Values estimated by a neural network for possibly hypothetical materials:

an ML model of the study of a defect (r²SCAN, against HSE06's band edges, with one trapped carrier's self-interaction removed) run on Ti4Pb6Cs6Si2O21 in P-31m, no. 162, Ba at the Cs position (Ba_Cs) (remark: further charges may be stable) finished: defect formation enthalpy at mid-gap E_F under the growth conditions most favourable to the defect = 0.18 eV